Calculated results with some random noise added

4H-SiC in P63mc, nearest-neighbour configuration of one F atom in an interstitial position and P at a site normally held by C | approximate HSE06 (remark: P_C–F_i(+2) is lower with its parts further apart) | binding energy (positive if they attract) (P_C(+1) + F_i(+1) → P_C–F_i(+2)) -0.82 eV
HfSiO4 in I41/amd, F on O's site next to a vacancy of O | approximate HSE06 (remark: the host may rearrange around F_O(-1); some electrons of v_O(-3) may be the host's own) | binding energy (positive if they attract) (Fermi level at the conduction band's bottom) -0.55 eV
beta-Ga2O3, nearest-neighbor pair of lithium in place of one gallium atom and hafnium in place of one gallium atom | approximate HSE06 | pair binding energy (Hf_Ga(+1) + Li_Ga(+1) → Hf_Ga–Li_Ga(+2)) -0.25 eV
rock-salt MgO, N_O-Na_Mg pair | approximate HSE06 | complex binding energy, N_O(-1) + Na_Mg(-1) → N_O–Na_Mg(-2) -0.89 eV
bulk 2H-MoS2, P_S-V_S pair | approximate HSE06 (remark: P_S–v_S(-3) has its parts in two layers) | association energy for P_S(-1) + v_S(-2) → P_S–v_S(-3) 0.21 eV
litharge-type SnO, Y at a site normally held by Sn and In at a site normally held by Sn side by side | approximate HSE06 | binding energy of the neutral pair -0.05 eV
CuAu-I ordered InGaAs2 in P-4m2, substitutional Si on the Ga sublattice next to a missing Ga atom, an ordered alloy | approximate HSE06 (remark: Si_Ga–v_Ga can rearrange into a lower defect; v_Ga can rearrange into a lower defect) | charge-conserving binding energy for Si_Ga(+1) + v_Ga(-2) → Si_Ga–v_Ga(-1) 0.77 eV
zinc-blende InP in F-43m, 1NN complex of one P atom in place of a host In atom with Mg occupying one In site | approximate HSE06 | binding energy for Mg_In(-1) + P_In(+2) → Mg_In–P_In(+1) 0.79 eV
wurtzite ZnO in P63mc, vacancy of O next to a vacancy of Zn | approximate HSE06 | neutral complex dissociation energy 4.24 eV
wurtzite GaN, Be_Ga-F_i complex | approximate HSE06 (remark: Be_Ga–F_i can rearrange into a lower defect; F_i can rearrange into a lower defect) | charge-conserving binding energy for Be_Ga(-1) + F_i(-1) → Be_Ga–F_i(-2) -0.68 eV
α-Al2O3 in R-3c, Zn at an Al site beside La replacing an Al atom | approximate HSE06 | binding energy of the pair in charge state -1 -0.16 eV
silicon, extra F atom between lattice sites paired with Ge substituting for Si at nearest-neighbour distance | approximate HSE06 | neutral complex dissociation energy -0.36 eV
Si2N2O in Cmc21, P on Si's site next to P on Si's site | approximate HSE06 | binding energy (positive if they attract) (P_Si(+1) + P_Si(+1) → P_Si–P_Si(+2)) -0.84 eV
monoclinic HfO2, substitutional indium on the hafnium sublattice paired with scandium on the hafnium site | approximate HSE06 | binding energy (attraction positive) for In_Hf(-1) + Sc_Hf(-1) → In_Hf–Sc_Hf(-2) -0.41 eV
zinc-blende ZnTe, Cl_Te-H_i complex | approximate HSE06 | neutral-state association energy 3.08 eV
rutile GeO2 in P42/mnm, complex of F at an O site and a Ge vacancy | approximate HSE06 (remark: F_O–v_Ge(+1) can rearrange into a lower defect; the host may rearrange around F_O–v_Ge(+1); F_O–v_Ge can rearrange into a lower defect; v_Ge(0) can rearrange into a lower defect; the host may rearrange around v_Ge(0); v_Ge can rearrange into a lower defect) | energy released by the reaction F_O(+1) + v_Ge(0) → F_O–v_Ge(+1) 1.71 eV
zinc-blende GaAs, C on As's site next to Zn on Ga's site | approximate HSE06 | neutral complex dissociation energy -0.49 eV
zinc-blende SiGe, Sb at a site normally held by Si directly beside a single Ga atom replacing Si, an ordered alloy | approximate HSE06 | binding energy at E_F = mid-gap 0.35 eV
bixbyite Sc2O3, complex of Mg at a Sc site and N on the O site | approximate HSE06 | binding energy for all-neutral constituents 1.7 eV
monoclinic ZrO2, one Sc atom in place of a host Zr atom next to Ti at a site normally held by Zr | approximate HSE06 | binding energy (positive if they attract) (Sc_Zr(-1) + Ti_Zr(-1) → Sc_Zr–Ti_Zr(-2)) -0.35 eV
diamond-cubic Ge in Fd-3m, In_Ge-N_Ge pair | approximate HSE06 | binding energy with the Fermi level at the valence band's top 1.54 eV
zircon (ZrSiO4), nearest-neighbour pair of the Al-on-Si substitution and the Al_Si substitutional defect | approximate HSE06 | pair binding energy for a Fermi level at mid-gap -0.32 eV
bulk hexagonal BN, nearest-neighbor pair of substitutional C on the N sublattice and B replacing a N atom | approximate HSE06 | binding energy for B_N(0) + C_N(-1) → B_N–C_N(-1) -0.1 eV
crystalline InGaZnO4, with Ga and Zn ordered in rows, nearest-neighbour configuration of the F interstitial and the Al-on-Ga substitution | approximate HSE06 (remark: Al_Ga–F_i can rearrange into a lower defect; F_i can rearrange into a lower defect) | pair binding energy at total charge 0 0.2 eV